Within ML-HSE06, a Ra monovacancy in BaRa₂O₃ in No. 164 (remark: further charges may be stable) is found to have a transition level ε(0/-) measured from the VBM of 0.43 eV. Within ML-r2SCAN with HSE06 band edges, Sn on Ba's site in BaO in P63/mmc (remark: further charges may be stable) is found to have a transition level ε(0/-) measured from the VBM of 3.23 eV. Sn vacancy in MgHgSn2P4 in I-4 was studied in ML-HSE06 (remark: further charges may be stable), where its transition level ε(0/-) measured from the VBM equals 1.50 eV. A W-for-As substitution in Ga₂SrAs₂ in No. 10 was studied in ML-HSE06 (remark: further charges may be stable), where its transition level ε(0/-) measured from the VBM equals 0.27 eV. Within ML-r2SCAN with HSE06 band edges, a Cu-for-Mg substitution in Pt₂PdMgO₆ in No. 65 (remark: further charges may be stable) is found to have a transition level ε(0/-) measured from the VBM of 1.76 eV. Within ML-DD-RSH-CAM, a N-for-O substitution in PdSe₂O₅ in No. 15 (remark: further charges may be stable) is found to have a transition level ε(0/-) measured from the VBM of 2.73 eV. Within ML-HSE06, a Rh-for-Ba substitution in Y₂BaSi₂O₇F₂ in No. 2 (remark: further charges may be stable) is found to have a transition level ε(0/-) measured from the VBM of 3.79 eV. Within ML-r2SCAN+rVV10 with HSE06 band edges, a Na monovacancy in TbNaO₂ in No. 166 (remark: further charges may be stable; 4f levels left out) is found to have a transition level ε(0/-) measured from the VBM of 0.94 eV. Within ML-DD-RSH-CAM, a N-for-S substitution in AlCaAsS in No. 160 (remark: further charges may be stable) is found to have a transition level ε(0/-) measured from the VBM of 0.19 eV. Within ML-DD-RSH-CAM, N on S's site in CuCdGaS3 in Cm (remark: further charges may be stable) is found to have a transition level ε(0/-) measured from the VBM of 0.99 eV. Within ML-r2SCAN with HSE06 band edges, a Te monovacancy in MnTe₂O₆ in No. 14 (remark: further charges may be stable) is found to have a transition level ε(0/-) measured from the VBM of 1.67 eV. A Mg-for-Ga substitution in ordered Ga₀.₅Al₀.₅P in No. 160 was studied in ML-r2SCAN with HSE06 band edges (remark: further charges may be stable), where its transition level ε(0/-) measured from the VBM equals 0.06 eV. A C-for-As substitution in Ga₂SbAsSe₂ in No. 55 was studied in ML-r2SCAN+rVV10 with HSE06 band edges (remark: further charges may be stable), where its transition level ε(0/-) measured from the VBM equals 0.12 eV. An O interstitial in Mn₃Ti₇ScYO₂₂ in No. 8 was studied in ML-HSE06 (remark: further charges may be stable), where its transition level ε(0/-) measured from the VBM equals 1.51 eV. A Zn-for-Sr substitution in Ba₆SrZrB₆O₁₈ in No. 148 was studied in ML-r2SCAN with HSE06 band edges (remark: further charges may be stable), where its transition level ε(0/-) measured from the VBM equals 5.05 eV. Within ML-HSE06, an Ag monovacancy in AgY₃Ca₃S₈ in No. 166 (remark: further charges may be stable) is found to have a transition level ε(0/-) measured from the VBM of 0.11 eV. A Sn monovacancy in Sn₃HfO₈ in No. 71 was studied in ML-r2SCAN with HSE06 band edges (remark: further charges may be stable), where its transition level ε(0/-) measured from the VBM equals 1.78 eV. A N-for-O substitution in ordered Hf₀.₅Zr₀.₅O₂ in No. 65 was studied in ML-HSE06 (remark: further charges may be stable), where its transition level ε(0/-) measured from the VBM equals 1.75 eV. A Li-for-Mg substitution in Mg₄Sr₂O₉ in No. 11 was studied in ML-r2SCAN with HSE06 band edges (remark: further charges may be stable), where its transition level ε(0/-) measured from the VBM equals 1.51 eV. Within ML-HSE06, an As monovacancy in cadmium silicon arsenide in No. 122 (remark: further charges may be stable) is found to have a transition level ε(0/-) measured from the VBM of 0.52 eV. Within ML-r2SCAN with HSE06 band edges, the H interstitial in alarsite (aluminium arsenate) (remark: further charges may be stable) is found to have a transition level ε(0/-) measured from the VBM of 4.36 eV. Within ML-DD-RSH-CAM, antisite Nb on the Zr sublattice in Nb₄ZrCa₆O₁₈ in No. 166 (remark: further charges may be stable) is found to have a transition level ε(0/-) measured from the VBM of 5.08 eV. Within ML-DD-RSH-CAM, a N interstitial in Ti₃O₃N₂ in No. 8 (remark: further charges may be stable) is found to have a transition level ε(0/-) measured from the VBM of 2.16 eV. A N interstitial in P₄ON₆ in No. 58 was studied in ML-HSE06 (remark: further charges may be stable), where its transition level ε(0/-) measured from the VBM equals 2.84 eV. Within ML-r2SCAN with HSE06 band edges, the H interstitial in GeSe₂O₆ in No. 205 (remark: further charges may be stable) is found to have a transition level ε(0/-) measured from the VBM of 4.12 eV. A Pb-for-Bi substitution in Bi₂CsFrSe₄ in No. 75 was studied in ML-HSE06 (remark: further charges may be stable), where its transition level ε(0/-) measured from the VBM equals 0.39 eV. A Cu-for-Ga substitution in In₂GaP₃ in No. 9 was studied in ML-DD-RSH-CAM (remark: further charges may be stable), where its transition level ε(0/-) measured from the VBM equals 0.29 eV. Within ML-r2SCAN+rVV10 with HSE06 band edges, Ni on Ge's site in GeS in Pnma (remark: further charges may be stable) is found to have a transition level ε(0/-) measured from the VBM of 0.95 eV. Within ML-HSE06, a Ge-for-As substitution in SrAs in No. 189 (remark: further charges may be stable) is found to have a transition level ε(0/-) measured from the VBM of 0.53 eV. A N-for-O substitution in Bi₂O₆S in No. 15 was studied in ML-HSE06 (remark: further charges may be stable), where its transition level ε(0/-) measured from the VBM equals 0.92 eV. Within ML-r2SCAN+rVV10 with HSE06 band edges, Ta on Sb's site in K2AgSb in Cmcm (remark: further charges may be stable) is found to have a transition level ε(0/-) measured from the VBM of 1.48 eV. Within ML-r2SCAN with HSE06 band edges, a Hf monovacancy in ordered Ti₀.₃Hf₀.₇O₂ in No. 65 (remark: further charges may be stable) is found to have a transition level ε(0/-) measured from the VBM of 1.14 eV.